ML-DFT-r2SCAN predicts that SiAlON glass (26.7 at.% Si, 12.6 at.% Al, 37.7 at.% O and 23.1 at.% N) (remark: a learned potential made the glass) has an estimated band gap (tail states included) of 3.64 eV.
ML-DFT-HSE06 predicts that yttrium aluminum lanthanum magnesium oxide glass (Al/(Y+Al+La+Mg) = 0.22, La/(Y+Al+La+Mg) = 0.13, Mg/(Y+Al+La+Mg) = 0.09) (remark: a learned potential made the glass) has an estimated band gap (tail states included) of 4.99 eV.
ML-DFT-r2SCAN predicts that silicon niobium magnesium oxide glass (Nb/(Si+Nb+Mg) = 0.13, Mg/(Si+Nb+Mg) = 0.08) (remark: a learned potential made the glass) has an estimated band gap (tail states included) of 3.41 eV.
ML-DFT-HSE06 predicts that amorphous Ge39Mo33Y28 oxide (remark: a learned potential made the glass) has an estimated band gap (tail states included) of 4.19 eV.
ML-DFT-HSE06 predicts that Ga–Te–Se glass (44 at.% Ga, 45 at.% Te and 11 at.% Se) (remark: a learned potential made the glass) has an estimated band gap (tail states excluded) of 1.92 eV.
ML-DFT-r2SCAN predicts that strontium scandium silicon oxide glass (Sc/(Sr+Sc+Si) = 0.35, Si/(Sr+Sc+Si) = 0.17) (remark: a learned potential made the glass) has an estimated band gap (tail states included) of 3.85 eV.
ML-DFT-HSE06 predicts that SiTiScON glass (28.2 at.% Si, 4.5 at.% Ti, 2.1 at.% Sc, 58.7 at.% O and 6.5 at.% N) (remark: a learned potential made the glass) has an estimated band gap (tail states included) of 3.80 eV.
ML-DFT-HSE06 predicts that SiScON glass (27.2 at.% Si, 9.1 at.% Sc, 54.8 at.% O and 8.9 at.% N) (remark: a learned potential made the glass) has an estimated band gap (tail states included) of 4.69 eV.
ML-DFT-HSE06 predicts that amorphous Si58Sr42 oxynitride with 34% N (remark: a learned potential made the glass) has an estimated band gap (tail states included) of 3.96 eV.
ML-DFT-r2SCAN predicts that amorphous Si72Y28 oxide (remark: a learned potential made the glass) has an estimated band gap (tail states included) of 4.74 eV.
ML-r2SCAN+D3 predicts that Si–As–Se–S glass (10 at.% Si, 32 at.% As, 36 at.% Se and 22 at.% S) (remark: a learned potential made the glass) has an estimated band gap (tail states excluded) of 1.97 eV.
ML-r2SCAN+D3 gives As–Sb–Se glass (7 at.% As, 23 at.% Sb and 70 at.% Se) (remark: a learned potential made the glass) an estimated band gap (tail states excluded) of 1.12 eV.
ML-DFT-HSE06 predicts that lanthanum silicon aluminum oxide glass (Si/(La+Si+Al) = 0.32, Al/(La+Si+Al) = 0.24) (remark: a learned potential made the glass) has an estimated band gap (tail states included) of 5.57 eV.
ML-DFT-r2SCAN predicts that gallium aluminum magnesium oxide glass (Al/(Ga+Al+Mg) = 0.3, Mg/(Ga+Al+Mg) = 0.2) (remark: a learned potential made the glass) has an estimated band gap (tail states included) of 3.38 eV.
ML-DFT-r2SCAN predicts that amorphous Al66Si34 oxynitride with 29% N (remark: a learned potential made the glass) has an estimated band gap (tail states included) of 3.38 eV.
ML-DFT-HSE06 gives amorphous Ge17Si83 (remark: a learned potential made the glass) an estimated band gap (tail states excluded) of 2.02 eV.
ML-DFT-HSE06 gives amorphous Se59Si41 oxynitride with 20% N (remark: a learned potential made the glass) an estimated band gap (tail states included) of 3.50 eV.
ML-DFT-HSE06 predicts that magnesium yttrium oxide glass (Y/(Mg+Y) = 0.13) (remark: a learned potential made the glass) has an estimated band gap (tail states included) of 4.39 eV.
ML-DFT-r2SCAN predicts that amorphous Si82Al15Mg3 oxide (remark: a learned potential made the glass) has an estimated band gap (tail states included) of 4.97 eV.
ML-DFT-r2SCAN predicts that SiYON glass (23.5 at.% Si, 15.1 at.% Y, 44.8 at.% O and 16.6 at.% N) (remark: a learned potential made the glass) has an estimated band gap (tail states included) of 3.67 eV.
ML-DFT-HSE06 gives amorphous Sb48Ta35Sc17 oxynitride with 38% N (remark: a learned potential made the glass) an estimated band gap (tail states included) of 2.96 eV.
ML-DFT-HSE06 predicts that amorphous Mg42Sc30Al28 oxide (remark: a learned potential made the glass) has an estimated band gap (tail states included) of 4.95 eV.
ML-DFT-r2SCAN gives amorphous Si49Al43Sc8 oxide (remark: a learned potential made the glass) an estimated band gap (tail states included) of 4.36 eV.
ML-DFT-r2SCAN gives indium silicon scandium oxide glass (Si/(In+Si+Sc) = 0.28, Sc/(In+Si+Sc) = 0.09) (remark: a learned potential made the glass) an estimated band gap (tail states included) of 3.05 eV.
ML-DFT-r2SCAN predicts that silicon scandium oxide glass (Sc/(Si+Sc) = 0.21) (remark: a learned potential made the glass) has an estimated band gap (tail states included) of 4.45 eV.
ML-DFT-HSE06 gives Ge–As–Te–Se–S glass (20 at.% Ge, 25 at.% As, 27 at.% Te, 14 at.% Se and 14 at.% S) (remark: a learned potential made the glass) an estimated band gap (tail states excluded) of 1.70 eV.
ML-DFT-HSE06 gives SiYON glass (26.2 at.% Si, 9.7 at.% Y, 58.3 at.% O and 5.8 at.% N) (remark: a learned potential made the glass) an estimated band gap (tail states included) of 5.08 eV.
ML-DFT-HSE06 gives aluminum silicon tantalum oxide glass (Si/(Al+Si+Ta) = 0.32, Ta/(Al+Si+Ta) = 0.14) (remark: a learned potential made the glass) an estimated band gap (tail states included) of 5.16 eV.
ML-r2SCAN+D3 predicts that amorphous Mg9Ge8Si7Se76 (remark: a learned potential made the glass) has an estimated band gap (tail states excluded) of 1.79 eV.
ML-DFT-HSE06 gives amorphous Si79Ni21 oxynitride with 32% N (remark: a learned potential made the glass) an estimated band gap (tail states included) of 3.79 eV.
ML-r2SCAN+D3 predicts that Ge–Si–S glass (29 at.% Ge, 9 at.% Si and 62 at.% S) (remark: a learned potential made the glass) has an estimated band gap (tail states excluded) of 2.30 eV.
ML-DFT-r2SCAN predicts that silicon yttrium scandium aluminum oxide glass (Y/(Si+Y+Sc+Al) = 0.23, Sc/(Si+Y+Sc+Al) = 0.05, Al/(Si+Y+Sc+Al) = 0.04) (remark: a learned potential made the glass) has an estimated band gap (tail states included) of 4.69 eV.